# ML estimates for possibly hypothetical materials

ML-r2SCAN+rVV10 with HSE06 band edges gives tetragonal AlInAs<sub>2</sub>(112) [zincblende (110)] on top of rhombohedral Cs<sub>2</sub>O(0001) a valence band offset ΔE<sub>v</sub> (positive if lower in the substrate) of -0.69 eV.
ML-r2SCAN+rVV10 with HSE06 band edges predicts that tetragonal Nd<sub>2</sub>O<sub>2</sub>Te(103) on top of rhombohedral In<sub>6</sub>WO<sub>12</sub>(0001) (remark: 4f levels left out) has a valence band offset ΔE<sub>v</sub> (positive if lower in the substrate) of 3.06 eV.
ML-r2SCAN+rVV10 with HSE06 band edges predicts that stannite Cu<sub>2</sub>CdSnTe<sub>4</sub>(101) on top of cubic C(100), fit 2 has a valence band offset ΔE<sub>v</sub> (positive if lower in the substrate) of 0.97 eV.
ML-r2SCAN+rVV10 with HSE06 band edges predicts that orthorhombic GeSe(100) on top of cubic Sc<sub>2</sub>O<sub>3</sub>(100), fit 2 has a valence band offset ΔE<sub>v</sub> (positive if lower in the substrate) of 3.17 eV.
ML-r2SCAN+rVV10 with HSE06 band edges predicts that monoclinic SrBi<sub>2</sub>O<sub>4</sub>(100) on top of zinc-blende ZnTe(100) has a valence band offset ΔE<sub>v</sub> (positive if lower in the substrate) of -2.05 eV.
ML-r2SCAN+rVV10 with HSE06 band edges predicts that the orthorhombic Ag2BaSnSe4(010)/cubic BaO(100) heterointerface has a valence band offset ΔE<sub>v</sub> (positive if lower in the substrate) of 0.17 eV.
ML-r2SCAN+rVV10 with HSE06 band edges gives cubic ZnS(110) on top of orthorhombic Te<sub>2</sub>SO<sub>7</sub>(110) a valence band offset ΔE<sub>v</sub> (positive if lower in the substrate) of 1.57 eV.
ML-r2SCAN+rVV10 with HSE06 band edges gives cubic GaAs(110) on top of rhombohedral LiRhO<sub>2</sub>(0001) a valence band offset ΔE<sub>v</sub> (positive if lower in the substrate) of -0.13 eV.